{"formula": "S6AlGe", "sg": "P4/mmm", "xc": "ML-r2SCAN", "imaginary part of the interband dielectric function at 0.75 eV": 1.68}
{"formula": "Ir9Ti5Hf10", "sg": "P1", "xc": "ML-r2SCAN", "imaginary part of the interband dielectric function at 0.75 eV": 45.5}